Values estimated by a neural network for real and hypothetical materials (not calculations).

| formula | method | remark | modulus of elasticity in tension [GPa] |
|---|---|---|---|
| amorphous Hf19.5Zr9.9Ga4.8O65.9 | ML-r2SCAN+rVV10 | a learned potential made the glass | 142 |